Formula, Method, Remark, Hole barrier from the first layer into the second [eV]
"SrHfO3/AgTaxNb1−xO3 (x = 0.25) heterostructure, pseudomorphic on KTaO3(001)", an ML model of a dielectric-dependent hybrid + spin-orbit coupling, this method failed a lab check, -1.1
"KNbO3/YLuO3 heterostructure, pseudomorphic on GdScO3(001)", an ML model of a dielectric-dependent hybrid + spin-orbit coupling, this method failed a lab check, -0.3
"β-Ga2O3/β-(InxGa1−x)2O3 (x = 0.25) heterostructure, pseudomorphic on β-In0.25Ga1.75O3(010)", an ML model of a dielectric-dependent hybrid + spin-orbit coupling, this method failed a lab check, 0.0
β-In0.25Ga1.75O3/β-Al1.25Ga0.75O3 on β-Al1.25Ga0.75O3(010), an ML model of a dielectric-dependent hybrid + spin-orbit coupling, this method failed a lab check, 0.1
"NaNbO3/BaxPb1−xSnO3 (x = 0.5) heterostructure, pseudomorphic on LaScO3(001)", an ML model of a dielectric-dependent hybrid + spin-orbit coupling, this method failed a lab check, 0.1
"YInO3/LaAlxLu1−xO3 (x = 0.5) heterostructure, pseudomorphic on SrTiO3(001)", an ML model of a dielectric-dependent hybrid + spin-orbit coupling, this method failed a lab check, 0.0
"SrZrO3/LaAlxSc1−xO3 (x = 0.5) heterostructure, pseudomorphic on SrTiO3(001)", an ML model of a dielectric-dependent hybrid + spin-orbit coupling, this method failed a lab check, -0.4
"SrZrxTi1−xO3 (x = 0.5)/KNbO3 heterostructure, pseudomorphic on BiInO3(001)", an ML model of a dielectric-dependent hybrid + spin-orbit coupling, this method failed a lab check, -0.4
"β-AlxIn1−xGaO3 (x = 0.75)/β-(InxGa1−x)2O3 (x = 0.25) heterostructure, pseudomorphic on β-Ga2O3(010)", an ML model of a dielectric-dependent hybrid + spin-orbit coupling, this method failed a lab check, 0.0
"LaAlxSc1−xO3 (x = 0.25)/PbTiO3 heterostructure, pseudomorphic on KTaO3(001)", an ML model of a dielectric-dependent hybrid + spin-orbit coupling, this method failed a lab check, -1.1
"BiLuO3/BaZrxSn1−xO3 (x = 0.75) heterostructure, pseudomorphic on KNbO3(001)", an ML model of a dielectric-dependent hybrid + spin-orbit coupling, this method failed a lab check, 1.5
"β-(AlxGa1−x)2O3 (x = 0.625)/β-(AlxIn1−x)2O3 (x = 0.75) heterostructure, pseudomorphic on β-Sc2O3(−201)", an ML model of a dielectric-dependent hybrid + spin-orbit coupling, this method failed a lab check, -0.1
PbGeO3/PbHf0.5Ti0.5O3 on SrHf0.5Ti0.5O3(001), an ML model of a dielectric-dependent hybrid + spin-orbit coupling, this method failed a lab check, -0.2
"Y0.5Bi0.5In0.25Lu0.75O3/La0.5Y0.5Al0.25Sc0.75O3 heterostructure, pseudomorphic on KTaO3(001)", an ML model of a dielectric-dependent hybrid + spin-orbit coupling, this method failed a lab check, 1.1
SrHfO3/PbZrO3 on SrHf0.25Ti0.75O3(001), an ML model of a dielectric-dependent hybrid + spin-orbit coupling, this method failed a lab check, -1.3
"PbTixGe1−xO3 (x = 0.25)/KTaxNb1−xO3 (x = 0.75) heterostructure, pseudomorphic on K0.5Ag0.5NbO3(001)", an ML model of a dielectric-dependent hybrid + spin-orbit coupling, this method failed a lab check, 0.9